Properties predicted by machine learning for possibly hypothetical materials (not calculations).

Mg4P6N12Se [I-43m], (110) surface
functional: ML-DFT-r2SCAN
predicted band gap at the surface: 1.61 eV

(0001)-oriented Lu2O3 surface [P-3m1, No. 164]
functional: ML-DFT-r2SCAN
predicted band gap at the surface: 4.53 eV

(010)-oriented ordered GeTe0.75S0.25 surface [P2/c, No. 13]
functional: ML-r2SCAN+rVV10
predicted band gap at the surface: 0.38 eV

(010)-oriented MgO2 surface [Pnnm, No. 58]
functional: ML-DFT-r2SCAN
predicted band gap at the surface: 3.35 eV